# ML estimates (not first-principles results)

| compound | space group | case | functional | remark | result |
|---|---|---|---|---|---|
| amorphous Ge23Te23S20Si34 | - | - | ML-r²SCAN with HSE06's shift | a learned potential made the glass; this method failed a lab check | estimated optical band gap (Tauc) 1.01 eV |
| boron nitride | No. 194 | point defect Si_B | ML-HSE06 | further charges may be stable | (1+/0) charge transition level above the VBM 2.86 eV |
| interface of PbHfO3 with Ba0.5Pb0.5Sn0.5Ti0.5O3, (001) orientation, at the in-plane lattice constant of BiInO3 | - | - | an ML model of a dielectric-dependent hybrid with spin–orbit coupling | this method failed a lab check | valence band offset of the first layer with respect to the second layer 0.52 eV |
| Cd3BeSe4 | No. 215 | point defect Cd_Be, in the growth that favours it most | ML-r²SCAN with HSE06 band edges | further charges may be stable | defect formation energy with EF halfway between the VBM and CBM -0.08 eV |
| copper | No. 194 | Mn as a dilute alloying solute | ML-r2SCAN | - | solution energy relative to the elemental solute 0.17 eV |
| Rb2BiF5 | Cmcm | - | ML-r2SCAN | - | valence-band hole effective mass 5.5 m0 |
| LiFeGeO4 | No. 39 | - | ML-HSE06 | - | ion-clamped dielectric constant 3.28 |
| Fm-3m Ir (111)/P-3m1 Ge2Sb2Te5 (0001) stack | - | - | ML-r²SCAN+rVV10 with HSE06 band edges | this method failed a lab check | Schottky barrier Φn 0.09 eV |
| a-Lu0.6Hf0.4O1.24N0.31 deposited on Si3Ge | - | - | ML-r²SCAN with hybrid band edges | a learned potential made the glass; this method failed a lab check | conduction-band offset ΔEc (insulator relative to the semiconductor) 1.73 eV |
| CoAl(110) on TiO2-ended SrTiO3(001) (cubic perovskite structure) | - | - | ML-r²SCAN+rVV10 with HSE06 band edges | - | Schottky barrier Φn 0.25 eV |
| amorphous Ga25Te75 | - | - | an ML model of a learned potential | - | mass per unit volume 5.38 g/cm³ |
| Fm-3m Co2FeSi(100) on P42/mnm SnO2(100) | - | - | ML-r²SCAN+rVV10 with HSE06 band edges | this method failed a lab check | Schottky barrier Φn -0.27 eV |
| monolayer GeS on Pb(111) | - | - | ML-r²SCAN+rVV10 | - | unrelaxed separation energy per unit area 0.45 J/m^2 |
| Ta6Fe16Si7 | No. 225 | (311)-oriented surface | ML-r2SCAN | - | work function φ 4.33 eV |
| AgTi2(AsO4)3 | No. 167 | - | ML-r2SCAN | - | conduction-band effective mass 7.4 m0 |
| interface of BaSnO3 with KTa0.5Nb0.5O3, (001) orientation, at the in-plane lattice constant of Sr0.5Ca0.5HfO3 | - | - | an ML model of a dielectric-dependent hybrid with spin–orbit coupling | this method failed a lab check | valence band offset of the first layer with respect to the second layer -0.55 eV |
| calcium scandate | No. 74 | - | ML-r2SCAN | - | conduction-band effective mass 0.95 m0 |
| a-Th51H31Ge18 (2.298 g/cc) | - | - | ML-r2SCAN | a learned potential made the glass | static dielectric constant 17.2 |
| La2UO6 | No. 71 | - | ML-r2SCAN | - | conduction-band effective mass 4.5 m0 |
| OCr2 | No. 70 | (301)-oriented surface | ML-r2SCAN | - | E_surf 1.38 J/m^2 |
| EuGd2S4 | I-42d | (110) surface | ML-RPBE | - | N adsorption energy (RPBE) 0.68 eV |
| Zn3Co2Mo4Ir3N3 | No. 123 | - | ML-r2SCAN | - | intraband plasma frequency 3.39 eV |
| TiPt3/Si (111) contact, with Y segregation | - | - | ML-r²SCAN with HSE06 band edges | this method failed a lab check | Schottky barrier Φn 0.56 eV |
| Ca2ScTaN4 | No. 31 | at 300 K | ML-r2SCAN | - | lattice thermal conductivity κl in the absence of isotopic disorder 15.5 W m-1 K-1 |
| amorphous Ta52Si33Mg8Al7 oxide | - | - | an ML model of a learned potential | - | mass per unit volume 4.95 g/cm³ |
| HfN/O-terminated diamond (001) contact | - | - | ML-r²SCAN with HSE06 band edges | this method failed a lab check | Schottky barrier Φn 3.87 eV |
| NbAl3/Si (111) contact | - | - | ML-r2SCAN | - | interface energy per unit area 1.29 J/m^2 |
| Ca5AlNiAsPd4 | P63mc | (11-20) surface | ML-r2SCAN | - | energy of carbon adsorption with the regularized-restored SCAN (r²SCAN) functional 2.85 eV |
| VW5Mo4 | No. 123 | - | ML-r2SCAN | - | intraband plasma frequency 6.52 eV |
| plutonium tetrachloride | No. 65 | - | ML-r²SCAN+rVV10 | - | modulus of elasticity in shear 10.1 GPa |
| K2MnCl4F2 | I4/mmm | (101) surface | ML-r2SCAN | - | energy of sulfur adsorption with the regularized-restored SCAN (r²SCAN) functional 0.98 eV |
| Rh4SbTe3 | P1 | Rh migration by the interstitial mechanism, path: the easiest | ML-r²SCAN on a learned potential's paths | - | migration barrier 0.72 eV |